# ML estimates for possibly hypothetical materials (not simulated directly)

Within ML-r²SCAN with HSE06 band edges, antisite antimony on the barium sublattice (SbBa) in BaSbO<sub>2</sub>F (Cmcm, orthorhombic) (remark: further charges may be stable) is found to have a (+1/0) thermodynamic transition level above the valence band edge of 2.9 eV.